A fitted model's guesses (not first-principles results)

crystal, method, remark, static dielectric constant
amorphous Hf0.45W0.39Pb0.16O2.23, ML-r²SCAN, a learned potential made the glass, 14
amorphous Ti16.4Ge7.9Te4.9Nb3.6O67.3, ML-r²SCAN, a learned potential made the glass, 19
amorphous B34H52N14 at 1.966 g/cm³, ML-r²SCAN, a learned potential made the glass, 6.2
amorphous Hf0.89Ga0.11Ox, ML-r²SCAN, a learned potential made the glass, 18